Please note that all values here are machine-learned estimates of the indicated method's results, not actual calculations or measurements. Some random noise has been added.

For reference, the surrogate r2SCAN relaxed work of separation (impurity left on the energetically preferred surface) for the Cr(110)/rock salt-type TaN(110) interface after the addition of 6.1 atoms/nm² of F (remark: not checked against measurements) is 1.24 J/m2.
For one Na atom in an interstitial position at the boundary between Si(001) and a film of Na (remark: an idealized interface), the surrogate r2SCAN best-site segregation energy is about -1.02 eV.
Modelling the Ti interstitial added to the PV cluster in germanium (remark: all defects neutral) with surrogate HSE06, one finds that the interstitial trapping energy is 3.24 eV.
For the total vacancy-dopant binding energy of a complex of one vacancy and two Be and two Ga on adjoining lattice sites in germanium (remark: all defects neutral), surrogate HSE06 yields 2.4 eV.
The interfacial work of separation that surrogate r2SCAN+rVV10 assigns to the W(110)/ZrC(110) (rock salt structure) interface after the addition of 1/4 ML of N (remark: this method has passed no lab check, and failed one on pairs that react) is about 4.4 J/m2.
Question: For ζ-Fe2N-type Mo2C(101) covered first with an amount of S equivalent to 1/4 ML and then with Co(0001) (remark: not checked against measurements), what is the relaxed separation energy per unit area in surrogate r2SCAN? Answer: 2.9 J/m2.
For a system consisting of the F interstitial as a nearest neighbour of a single Y atom replacing Si in SiGe (F-43m), the surrogate HSE06 pair binding strength (energy by which the neutral pair lies below its separate neutral constituents) is about 1.8 eV.
For Sn on a host lattice site paired with Zr at an interstitial site at nearest-neighbour distance in silicon, the defect binding energy (pair and separate parts all uncharged, positive means bound) at the surrogate HSE06 level of theory is 0.5 eV.
Next is TiN(001) bonded to MoSi2(001) (molybdenum disilicide structure) with 14.7 atoms/nm² of Al in between (remark: this method has passed no lab check, and failed one on pairs that react), where surrogate r2SCAN+rVV10 puts the relaxed work of separation (impurity left on the energetically preferred surface) at 1.3 J/m².
When the N_Si substitutional defect located at the Si(110)/NbB2 boundary (remark: an idealized interface) is treated with surrogate r2SCAN, the interfacial segregation energy is -2.0 eV.
Note on the Ti_i defect at the plane of contact between La5Si3 and Si(001) (remark: an idealized interface): segregation energy (negative when the best interface site is more stable than a site inside the semiconductor) with surrogate r2SCAN is -1.28 eV.
The relaxed film-substrate work of separation for a layer of Ni(001) on a substrate of Mg-ended cubic perovskite-type KMgF3(001) with 11.5 P atoms per square nanometre sandwiched between them (remark: not checked against measurements), according to surrogate r2SCAN, is 0.11 J/m².
The short answer is that the surrogate r2SCAN+rVV10 relaxed adhesion energy (work per area to split the interface, minimized over which surface keeps the impurity) for CrB-type VB(111) coated with Co(0001), with H at an areal density of 7.2 nm^-2 at the boundary (remark: this method has passed no lab check, and failed one on pairs that react) is about 3.9 J/m².
The sequential binding energy (energy with which the preformed neutral cluster holds one further neutral interstitial) obtained with surrogate HSE06 for a vacancy decorated with two Zn on adjacent substitutional sites in germanium after capturing Fe at an interstitial site is 2.3 eV.
For an extra W atom between lattice sites at an interface site in the Na/Si(110) stack (remark: an idealized interface), the solute segregation energy (energy with the dopant at its preferred interface site less that with it in the semiconductor) expected from surrogate r2SCAN is -1.4 eV.
